Machine-learning estimates, not calculations

When Ga on N's site next to a vacancy of O in Si2N2O in Cmc21 is calculated with estimated HSE06 (remark: shallow levels aren't counted), the E(1−/2−) - E_VBM is 5.12 eV.

We ran ML-estimated HSE06 on Zr on Si's site next to interstitial O in 4H-SiC in P63mc and found that its pair binding energy for neutral pair from neutral constituents (> 0 is attractive) is 0.98 eV.

When interstitial F next to interstitial vanadium in diamond cubic Si in Fd-3m is calculated with ML-estimated HSE06 (remark: shallow levels aren't counted), the E(1+/0) - E_VBM is 0.67 eV.

We ran ML-estimated HSE06 on the In_Ga–Mo_Ga complex in wurtzite GaN and found that its pair binding energy for Fermi energy at the valence band edge (> 0 is attractive) is -0.04 eV.

When vanadium on a lattice site next to interstitial H in C in Fd-3m is calculated with ML-HSE06, the pair binding energy for neutral pair from neutral constituents (> 0 is attractive) is 1.9 eV.

We ran surrogate HSE06 on the Ta_Zn–Cu_i complex in zinc-blende ZnS in F-43m and found that its pair binding energy for (Ta_Zn-Cu_i)²⁺ formed from Ta_Zn¹⁺ + Cu_i¹⁺ (> 0 is attractive) is -0.18 eV.

When interstitial Cr next to interstitial vanadium in beta-Si3N4 is calculated with ML-estimated HSE06 (remark: shallow levels aren't counted), the E_CBM - E(1−/2−) is 0.09 eV.

We ran ML-estimated HSE06 on the Cl_O–K_i complex in HfSiO4 in I41/amd and found that its pair binding energy for (Cl_O-K_i)²⁺ formed from Cl_O¹⁺ + K_i¹⁺ (> 0 is attractive) is -0.2 eV.

We ran estimated HSE06 on the C_S–Cu_i complex in 2H-WS2 and found that its pair binding energy for neutral pair from neutral constituents (> 0 is attractive) is 2.09 eV.

We ran ML-HSE06 on interstitial Cr next to interstitial Li in diamond-cubic Ge in Fd-3m and found that its pair binding energy for neutral pair from neutral constituents (> 0 is attractive) is 0.41 eV.

When Li on Si's site next to interstitial F in α-quartz SiO2 in P3221 is calculated with ML-predicted HSE06, the pair binding energy for Fermi energy at the valence band edge (> 0 is attractive) is 1.55 eV.

When the C_In–S_P complex in zinc-blende InP is calculated with ML-HSE06, the pair binding energy for Fermi energy at the valence band edge (> 0 is attractive) is -0.12 eV.